Estimates, from a fitted model

For each compound: ML-estimated elastic modulus [GPa]; ML-estimated melting point [K]; ML-estimated Debye temperature [K]; ML-estimated thermal conductivity [W/(m K)]
Dy2W5O13 is 210 2037 400 3.9
AlC4Hf6Si is 305 2932 450 21
CaZn is 43.2 930 260 68
Gd3ScTi2O10 is 212 2243 480 1.9
Cu3In is 102 1153 270 120
Ti0.44Ta0.48Fe0.016Ru0.064C is 477 3028 650 18
Ru1.0125Mn0.039Cu0.936Te1.0125 is 104 1269 240 6.3
Mg6PdS8 is 93 1538 410 2.9
VSbCr2O8 is 233 1679 590 6.1
Al0.25In0.75Re4N2.69 is 196 1864 300 14
Ir0.54Os0.46 is 583 2860 430 80
Fe13Cd126 is 57 681 180 25
Nb2Ge0.11As0.89C is 306 2433 500 25
Tm2Ta6Si7O8 is 256 2068 420 12
Fe2Rh is 177 1688 370 58
Si3SnTe4 is 39.6 831 190 1.3
ZrC2 is 277 2803 640 33
TbZrSi2 is 186 2183 430 19
AlBPd is 169 1414 400 35
TaTiNb4N4 is 404 2604 540 28
Ta0.62Fe0.38 (space group R-3m) is 267 2140 330 11
Lu0.7Tm0.3Zn is 102 1366 250 23
Ti4.48Se0.52Zn3 is 168 1544 390 5.0
P0.3Co0.7 is 220 1420 470 3.2